Estimated by a model fitted to DFT

surrogate r2SCAN+rVV10 predicts that Ba₃TiS₅(001) (I4/mcm) with a VRh₃(100) (Pm-3m) overlayer (remark: this method failed a lab check: work of separation) has a work of separation per unit area of 1.5 J m⁻².

surrogate r2SCAN+rVV10 gives Pca21 CoAsS(010) on I-4 ZnGa2Se4(100) a work of separation per unit area of 0.5 J m⁻².

surrogate r2SCAN+rVV10 predicts that Pb(001) in contact with Y₂Si₂O₇(111) (thortveitite structure) (remark: this method failed a lab check: a work of adhesion's change between two substrates) has an interface separation energy of 0.4 J m⁻².

surrogate r2SCAN+rVV10 predicts that MnO₂(100) (P4₂/mnm) with a LaOCl(001) (P4/nmm) overlayer has a work of separation per unit area of 0.3 J m⁻².

surrogate r2SCAN+rVV10 gives CaAl₄O₇(100) (C2/c) with a NiF₂(100) (P4₂/mnm) overlayer a work of separation per unit area of 0.8 J m⁻².

surrogate r2SCAN+rVV10 gives TaMoN(001) (P4/nmm) with a FeAl₆(100) (Cmcm) overlayer a work of separation per unit area of 1.7 J m⁻².

surrogate r2SCAN+rVV10 predicts that ZnGa₂O₄(100) (Fd-3m) with a KAuO₂(010) (Pmmm) overlayer has a work of separation per unit area of 1 J m⁻².

surrogate r2SCAN+rVV10 gives YH₂(111) (Fm-3m) with a TmTl(110) (Pm-3m) overlayer a work of separation per unit area of 1.5 J m⁻².